A fitted model's guesses (not first-principles results):

compound & space group & case & method & remark & result \\
\hline
monoclinic Zn$_3$TeS$_2$ & Cc & Al substituting for Zn, Δμ at the growth limit of lowest defect ΔH$_f$ & ML-r2SCAN with HSE06 band edges & further charges may be stable & defect formation energy with E$_F$ halfway between the VBM and CBM 0.06 eV \\
β-WO$_3$ & Pbcn & vanadium substituting for W, Δμ at the growth limit of lowest defect ΔH$_f$ & ML-r2SCAN with HSE06 band edges & further charges may be stable & defect formation energy with E$_F$ halfway between the VBM and CBM 1.29 eV \\
monoclinic Ba$_2$ZnO$_3$ (barium zinc oxide) & C2/c & La substituting for Zn, Δμ at the growth limit of lowest defect ΔH$_f$ & ML-r2SCAN with HSE06 band edges & further charges may be stable & defect formation energy with E$_F$ halfway between the VBM and CBM 1.28 eV \\
Li3NbO4 & P2/c & interstitial O, in the growth that favours it most & ML-r2SCAN with HSE06 band edges & further charges may be stable & defect formation energy with E$_F$ halfway between the VBM and CBM 2.62 eV \\
Na3SbO3 & I-43m & Te on Sb's site, in the growth that favours it most & ML-r2SCAN with HSE06 band edges & further charges may be stable & defect formation energy with E$_F$ halfway between the VBM and CBM 1.85 eV \\
Cd4TeSe3 & P-43m & As on Te's site, in the growth that favours it most & ML-r2SCAN+rVV10 with HSE06 band edges & further charges may be stable & defect formation energy with E$_F$ halfway between the VBM and CBM 0.72 eV \\
monoclinic CaPt$_4$P$_6$ (calcium platinum phosphide) & C2/c & missing Ca atom, Δμ at the growth limit of lowest defect ΔH$_f$ & ML-r2SCAN with HSE06 band edges & further charges may be stable & defect formation energy with E$_F$ halfway between the VBM and CBM 1.46 eV \\
orthorhombic Ca$_5$P$_4$ (calcium phosphide) & Cmce & Y substituting for Ca & an ML model of the study of a defect (r2SCAN, against HSE06's band edges, with one trapped carrier's self-interaction removed) & further charges may be stable & defect formation enthalpy at mid-gap E$_F$ under the growth conditions most favourable to the defect 0.27 eV \\
ZnSiO3 & R-3 & Zn vacancy & an ML model of the study of a defect (r2SCAN, against HSE06's band edges, with one trapped carrier's self-interaction removed) & further charges may be stable & defect formation enthalpy at mid-gap E$_F$ under the growth conditions most favourable to the defect 0.78 eV \\
ScPSe3Te & P-1 & C on Se's site, in the growth that favours it most & ML-r2SCAN+rVV10 with HSE06 band edges & further charges may be stable & defect formation energy with E$_F$ halfway between the VBM and CBM 3.14 eV \\
orthorhombic MnMgS$_2$ (manganese magnesium sulfide) & Pmn2$_1$ & S-on-Mg antisite, Δμ at the growth limit of lowest defect ΔH$_f$ & ML-r2SCAN+rVV10 with HSE06 band edges & further charges may be stable & defect formation energy with E$_F$ halfway between the VBM and CBM 1.92 eV \\
orthorhombic RaGa$_4$O$_7$ (radium gallium oxide) & Pnma & native O interstitial, Δμ at the growth limit of lowest defect ΔH$_f$ & ML-r2SCAN with HSE06 band edges & further charges may be stable & defect formation energy with E$_F$ halfway between the VBM and CBM 2.33 eV \\